Learned estimates of DFT results (not first-principles results).

Hf$_4$Sb$_3$As$_4$PAu$_8$ (P4/mmm, #123); ML-r2SCAN+rVV10; estimated band gap: 0.00 eV
In$_3$Ta$_2$Y$_2$ (C2/m, #12); ML-r²SCAN; estimated band gap: 0.00 eV
Cr$_3$As$_2$PO$_{15}$ (P2$_1$/c, #14); ML-r2SCAN+U; estimated band gap: 0.55 eV
HfCd2SiN4 (I-4m2); ML-r²SCAN; estimated band gap: 0.96 eV